Please note that all values here are machine-learned estimates of the indicated method's results, not actual calculations or measurements. Some random noise has been added.

For reference, the estimated r2SCAN+rVV10 relaxed separation work for the lead(111)/Hf-terminated hafnium diboride (0001) (aluminium diboride type) interface with 13.1 C atoms per square nanometre (remark: this method has passed no lab check, and failed one on pairs that react) is about 1.0 J m-2.
Within estimated DFT-r2SCAN, the work of separation after relaxation for palladium(111) bonded to zinc oxide (10-10) (wurtzite type) with Mn at an areal density of 13.9 nm^-2 in between (remark: not checked against measurements) comes to 2.4 J m-2.
Modelling P on Ge's site next to Pt on Si's site in zinc-blende SiGe (F-43m, an ordered alloy) with estimated DFT-HSE06, one finds that the association energy (positive if bound) for neutral pair from neutral constituents is 1.66 eV.
According to estimated r2SCAN+rVV10, the relaxed work of separation (impurity left on the energetically preferred surface) for nickel monoaluminide (110) in contact with niobium nitride (001) (rock salt type) across an interface containing H at an areal density of 8.6 nm^-2 (remark: this method has passed no lab check, and failed one on pairs that react) equals 1.1 J m-2.
